Estimated by a model fitted to DFT

Calculations on Pnma SrHfO3(010) on F-43m GaAs(110) with estimated r2SCAN+rVV10 yield a work of separation of 0.85 J/m².
With estimated r2SCAN+rVV10, we obtain for the NiSi2(111)/YGe3(010) interface a work of separation of 2.32 J/m².
With estimated r2SCAN+rVV10, we obtain for the Re-terminated ReB2(0001)–Pt(111) interface (remark: this method has passed no lab check, and failed one on pairs that react) a work of separation of 5.66 J/m².
Calculations on the MoSi2(110)/TiIr3(100) interface with estimated r2SCAN+rVV10 yield a work of separation of 5.32 J/m².
Calculations on Pm-3m YZn(110) on Pm-3m YB6(111) with estimated r2SCAN+rVV10 yield a work of separation of 2.31 J/m².
Calculations on the NiS(02-21)/monoclinic BiVO4(11-1) interface with estimated r2SCAN+rVV10 (remark: this method failed a lab check: work of separation) yield a work of separation of 0.47 J/m².
With estimated r2SCAN+rVV10, we obtain for the TiN(100)/Ra(100) interface a work of separation of 0.67 J/m².
With estimated r2SCAN+rVV10, we obtain for the BeO(10−10)–Pt(111) interface (remark: this method failed a lab check: a work of adhesion's change between two substrates) a work of separation of 0.81 J/m².
With estimated r2SCAN+rVV10, we obtain for the YNi2(100)/HgI2(001) interface (remark: this method failed a lab check: work of separation) a work of separation of 2.06 J/m².
With estimated r2SCAN+rVV10, we obtain for P6/mmm YbSi2(11-20) on Im-3m Nb(100) a work of separation of 3.72 J/m².
With estimated r2SCAN+rVV10, we obtain for the Nb4O5(201)/Sn(101) interface a work of separation of 1.37 J/m².
Calculations on Pm-3m TbHg(100) on R-3m NaInSe2(11-20) with estimated r2SCAN+rVV10 (remark: this method failed a lab check: work of separation) yield a work of separation of 2.24 J/m².
With estimated r2SCAN+rVV10, we obtain for the NiGe(111)–Sr(111) interface (remark: this method has passed no lab check, and failed one on pairs that react) a work of separation of 1.92 J/m².
Calculations on R-3m Pt3Te4(0001) on P4/mmm BaNb4O6(001) with estimated r2SCAN+rVV10 yield a work of separation of 0.81 J/m².
With estimated r2SCAN+rVV10, we obtain for the LaZn5(10-10)/MnPt(110) interface a work of separation of 3.15 J/m².
Calculations on the NbPd3(001)/Bi2TeO5(100) interface with estimated r2SCAN+rVV10 (remark: this method failed a lab check: work of separation) yield a work of separation of 2.38 J/m².